ML-r2SCAN+rVV10 gives AgCr2La4 [P2/m] a lowest free-carrier plasma energy of 1.53 eV. ML-DFT (r2SCAN) gives tetragonal NiPt2Ir [P4/mmm] an absorptive part of the interband relative permittivity at 0.75 eV of 113. ML-DFT (r2SCAN) gives Hf7AlFe5C6Se [R3m] a DOS at the Fermi level of 0.238 per eV per atom. ML-DFT (r2SCAN) gives tetragonal Ca5AgBiPd5Au6 [P4/mmm] a ρλ along the worst axis of 25.7 ×10⁻¹⁶ Ω m². ML-DFT (r2SCAN) gives orthorhombic ScHfCr6 [Amm2] a ΔHf (incl. SOC) of 0.09 eV per atom. ML-r2SCAN+rVV10 predicts that the Im-3m Mo(110)/P4_2/mnm SnO2(101) interface, coincidence cell 2 has a dipole-induced potential shift at the interface of -1.03 eV. ML-DFT (r2SCAN) gives RbCeBe2H8 [R-3m] an atomization energy per atom of 2.97 eV per atom. ML-DFT (r2SCAN) predicts that orthorhombic YIn2 [Pbcm] has a characteristic Debye temperature Θ of 254 K. ML-r2SCAN with spin–orbit coupling gives orthorhombic K2Zn(C2O4)2 [Pnma] a k-linear conduction-band spin-splitting coefficient of 0.0000 eV Å. ML-r2SCAN+rVV10 shifted to the HSE06 gap predicts that orthorhombic C5H9N2O8Gd [C222_1] has a 589 nm birefringence of 0.056. ML-DFT (r2SCAN) predicts that monoclinic Ca2CuRh2Zn3 [Cm] has a ρλ along the worst axis of 27.9 ×10⁻¹⁶ Ω m². ML-r2SCAN shifted to the HSE06 gap gives monoclinic Ba9Ca3Ti4O20 [C2/c] a refractive index n (λ → ∞) of 1.96. ML-DFT (r2SCAN) gives rhombohedral Ag2CsAlNb4 [R-3m] a Drude plasma energy (maximum over directions) of 3.64 eV. ML-DFT (r2SCAN) gives tetragonal Zr2HfSn [P4/mmm] a 550 nm reflectance of 50.3 %. ML-r2SCAN with HSE06 band edges predicts that aluminum replacing hafnium (AlHf) in monoclinic Cu2MgHfPo2S2 [C2] (in the growth that favours it most) (remark: further charges may be stable) has an energy of formation for net charge 0 with the electron chemical potential at the VBM of 1.23 eV. ML-r2SCAN+rVV10 gives Cs3NpTi2Br8F6 [P-1] a valence band DOS mass of 12.5 m0.